Rough figures, taken from calculations and perturbed at random

hexagonal carborundum in P6_3mc, diffusion of interstitial Zn, 4H, q = +2 by approximate r²SCAN => energy barrier for migration within the (0 0 1) plane 1.26 eV
cubic calcium difluoride in Fm-3m, diffusion of interstitial Zr, fluorite-type, q = +4 by approximate r²SCAN (remark: 2 of the search's elastic bands or relaxations gave no result, which could hide a lower path; In r2SCAN a form with the displaced host atom further from the guest, or the host further rearranged, lies up to 0.8 eV below the lowest compact form; The r2SCAN search in 324 sites also met a path whose top is at only about 2.4 eV; The lowest form's or the saddle's largest moves, in the smaller cell and then in HSE06, add up to over 0.8 Å, so HSE06's value is less sure) => 3D migration energy barrier E_m 3.6 eV
cubic carbon in Fd-3m, diffusion of interstitial Si, diamond-cubic, q = 0, unpaired electrons: 2 by approximate HSE (remark: If the spin changes on the way, to 0 unpaired electrons, the barrier in r2SCAN could be as low as 4.75 eV; If the spin changes on the way, to 0 unpaired electrons, the barrier in HSE06 could be as low as 4.83 eV, or lower if opposite spins part) => 3D migration energy barrier E_m 7.33 eV
cubic indium monophosphide in F-43m, diffusion of interstitial Ni, zinc-blende, q = +1, unpaired electrons: 1 by approximate r²SCAN => 3D migration energy barrier E_m 0.8 eV
ZnSe in F-43m, Cu migration by the vacancy mechanism, zinc-blende, on Zn's site, paired with a vacancy of Zn, charge -2, unpaired electrons: 1 by approximate r²SCAN => 3D migration energy barrier E_m 1.21 eV
tetragonal hafnium(IV) silicate in I4_1/amd, diffusion of interstitial Na, zircon-type, q = +1 by approximate HSE => migration energy barrier along the [0 0 1] direction 0.12 eV
AlAs in F-43m, Ti migration by the interstitial mechanism, zinc-blende, charge +1, unpaired electrons: 3 by approximate r²SCAN => 3D migration energy barrier E_m 2.18 eV
SiO2 in P3221, Ge migration by the interstitial mechanism, α-quartz, charge +2 by approximate r²SCAN => migration energy barrier along the [0 0 1] direction 0.14 eV
cubic diindium trioxide in Ia-3, diffusion of interstitial Mo, bixbyite, q = +6 by approximate r²SCAN (remark: r2SCAN's barrier changed by -0.56 eV from the smaller supercell to the larger, so it may not be converged in the cell's size; In r2SCAN another form that isn't compact lies up to 0.7 eV below the one that the barrier counts from; The lowest form's or the saddle's largest moves, in the smaller cell and then in HSE06, add up to over 0.8 Å, so HSE06's value is less sure) => 3D migration energy barrier E_m 1.6 eV
cubic tantalum(IV) carbide in Fm-3m, vacancy-mediated Mn diffusion on the Ta sublattice, rock-salt by approximate r²SCAN (remark: The lowest form has the vacancy as far from the guest as the definition allows, so they may repel, and be kept together only by the definition) => 3D migration energy barrier E_m 4.88 eV
tetragonal titanium(IV) oxide in P4_2/mnm, diffusion of interstitial Mn, rutile, q = +3, unpaired electrons: 4 by approximate HSE => migration energy barrier along the [0 0 1] direction 0.33 eV
rhombohedral yttrium oxide fluoride in R-3m, vacancy-mediated Sc diffusion on the Y sublattice, rhombohedral, q = -3 by approximate HSE => energy barrier for migration within the (0 0 1) plane 3.22 eV
TiSi2 in Fddd, Mo migration by the vacancy mechanism, C54, on Ti's site, paired with a vacancy of Ti by approximate r²SCAN (remark: In r2SCAN the search met a form with two or more host atoms on other elements' sites, 1.2 eV under the path's top) => 3D migration energy barrier E_m 4.84 eV
monoclinic hafnium zirconate in Pc, diffusion of interstitial Ta, ordered ferroelectric, q = +2, unpaired electrons: 1 by approximate r²SCAN => migration energy barrier along the [0 0 1] direction 1.94 eV
hexagonal trisilicon tetranitride in P6_3/m, diffusion of interstitial La, β-phase, q = +3 by approximate r²SCAN => migration energy barrier along the [0 0 1] direction 0.24 eV
cubic zinc telluride in F-43m, diffusion of interstitial Au, zinc-blende, q = -1 by approximate r²SCAN => 3D migration energy barrier E_m 0.7 eV
hexagonal tungsten(IV) sulfide in P6_3/mmc, diffusion of interstitial B, bulk 2H, q = -1 by approximate r²SCAN => energy barrier for migration within the (0 0 1) plane 1.67 eV
rhombohedral lanthanum aluminium oxide in R-3c, diffusion of interstitial vanadium, rhombohedral, q = +2, unpaired electrons: 3 by approximate r²SCAN => migration energy barrier along the [1 2 -1] direction 0.56 eV
Ru in P63/mmc, N migration by the interstitial mechanism, hcp by approximate r²SCAN => migration energy barrier along the [0 0 1] direction 1.05 eV
InGaAs2 in P-4m2, Pt migration by the interstitial mechanism, ordered zinc-blende, charge 0 by approximate r²SCAN => 3D migration energy barrier E_m 0.92 eV
tetragonal strontium titanium trioxide in I4/mcm, diffusion of interstitial Br, tetragonal, q = -1 by approximate r²SCAN (remark: r2SCAN's barrier changed by +0.34 eV from the smaller supercell to the larger, so it may not be converged in the cell's size) => 3D migration energy barrier E_m 1.91 eV
rhombohedral aluminum(III) oxide in R-3c, diffusion of interstitial Ru, corundum, q = +1, unpaired electrons: 1 by approximate r²SCAN => energy barrier for migration within the (0 0 1) plane 3.09 eV
cubic germanium in Fd-3m, diffusion of interstitial Pt, diamond-cubic, q = 0 by approximate HSE => 3D migration energy barrier E_m 0.55 eV
Ga2O3 in C2/m, Mg migration by the vacancy mechanism, β-phase, on Ga's site, paired with a vacancy of Ga, charge -4 by approximate r²SCAN (remark: The guest and the vacancy have formal charges of one sign, so they may repel, and be kept together only by the definition) => migration energy barrier along the [0 1 0] direction 1.72 eV